Machine-learning estimates, not calculations

According to surrogate r²SCAN+rVV10, In(101) on Ni2B(112) (CuAl2 structure) (remark: this method has passed no lab check, and failed one on pairs that react) has a reversible work per unit area to separate the interface into two free surfaces of 2.6 J m⁻².
According to surrogate r²SCAN+rVV10, the pyrite-type PdSb₂ (111)/apatite Ca₅P₃O₁₂F (0001) interface (remark: this method failed a lab check: work of separation) has a work per unit area to separate the interface into two free surfaces of 0.7 J m⁻².
At the surrogate r²SCAN+rVV10 level, the cubic TiIr₃ (111)/α-Ti₃AlC₂ (0001) interface shows a work per unit area to separate the interface into two free surfaces of 5.7 J m⁻².
According to surrogate r²SCAN+rVV10, the C11b TaNi₂ (110)/B1 NdTe (100) interface has a work per unit area to separate the interface into two free surfaces of 2.1 J m⁻².
At the surrogate r²SCAN+rVV10 level, the 3C-Ag (111)/orthorhombic PtGeSe (010) interface (remark: this method failed a lab check: work of separation) shows a work per unit area to separate the interface into two free surfaces of 1.3 J m⁻².
According to surrogate r²SCAN+rVV10, the cubic YH₂ (111)/hexagonal NdGa₂ (0001) interface has a work per unit area to separate the interface into two free surfaces of 1.6 J m⁻².
According to surrogate r²SCAN+rVV10, the hexagonal WC (101̄0)/hexagonal ScTe (101̄1) interface has a work per unit area to separate the interface into two free surfaces of 2.6 J m⁻².
According to surrogate r²SCAN+rVV10, the hexagonal CuS (0001)/A15 Cr₃Si (111) interface has a work per unit area to separate the interface into two free surfaces of 4 J m⁻².
At the surrogate r²SCAN+rVV10 level, the trigonal SrZn₂P₂ (0001)/B1 LiF (100) interface shows a work per unit area to separate the interface into two free surfaces of 0.4 J m⁻².
According to surrogate r²SCAN+rVV10, the WC-type ZrTe (112̄0)/orthorhombic ZnGeN₂ (100) interface (remark: this method failed a lab check: work of separation) has a work per unit area to separate the interface into two free surfaces of 2.1 J m⁻².
At the surrogate r²SCAN+rVV10 level, the monoclinic Sr₂Ru₃O₁₀ (101̄)/tetragonal Cu₂CdSnS₄ (001) interface (remark: this method failed a lab check: work of separation) shows a work per unit area to separate the interface into two free surfaces of 0.8 J m⁻².
At the surrogate r²SCAN+rVV10 level, Fm-3m K2SiF6(110) on F-43m AlP(100) shows a work per unit area to separate the interface into two free surfaces of 0.5 J m⁻².
According to surrogate r²SCAN+rVV10, the cubic HfC (100)/pyrochlore La₂Sn₂O₇ (100) interface (remark: this method failed a lab check: work of separation) has a work per unit area to separate the interface into two free surfaces of 1.8 J m⁻².
According to surrogate r²SCAN+rVV10, the CuZn (110)/RuSi (110) interface (remark: this method has passed no lab check, and failed one on pairs that react) has a reversible work per unit area to separate the interface into two free surfaces of 3 J m⁻².
At the surrogate r²SCAN+rVV10 level, the face-centered cubic Al (100)/hexagonal Sc₅Si₃ (101̄0) interface shows a work per unit area to separate the interface into two free surfaces of 2.6 J m⁻².
According to surrogate r²SCAN+rVV10, P63/mmc Nb2AlC(10-10) on F-43m ScPtSb(110) (remark: this method failed a lab check: work of separation) has a work per unit area to separate the interface into two free surfaces of 1.9 J m⁻².
According to surrogate r²SCAN+rVV10, Pm-3m Sr3SnO(100) on I-42d SiO2(110) (remark: this method failed a lab check: work of separation) has a work per unit area to separate the interface into two free surfaces of 2.3 J m⁻².
At the surrogate r²SCAN+rVV10 level, the hexagonal ZrB₂ (0001)/C49 ZrSi₂ (021) interface shows a work per unit area to separate the interface into two free surfaces of 3.9 J m⁻².
At the surrogate r²SCAN+rVV10 level, the CsCl-type ErMg (100)/rhombohedral Ni₃C (112̄3) interface shows a work per unit area to separate the interface into two free surfaces of 4 J m⁻².
At the surrogate r²SCAN+rVV10 level, the tetragonal TiAl (101)/TaN (112̄0) [P6̄m2] interface shows a work per unit area to separate the interface into two free surfaces of 4.5 J m⁻².
According to surrogate r²SCAN+rVV10, P63/mmc Tb(10-10) on P63/mmc Al5C3N(0001) (remark: this method failed a lab check: work of separation) has a work per unit area to separate the interface into two free surfaces of 1.9 J m⁻².
At the surrogate r²SCAN+rVV10 level, Im-3m Ta(110) on I-42d ZnSiAs2(100) (remark: this method failed a lab check: work of separation) shows a work per unit area to separate the interface into two free surfaces of 2.8 J m⁻².
According to surrogate r²SCAN+rVV10, the cubic FeNi₃ (111)/hexagonal ZrB₂ (0001) interface has a work per unit area to separate the interface into two free surfaces of 5 J m⁻².
At the surrogate r²SCAN+rVV10 level, the full-Heusler Co₂FeAl (110)/cubic V₃Si (110) interface shows a work per unit area to separate the interface into two free surfaces of 4.5 J m⁻².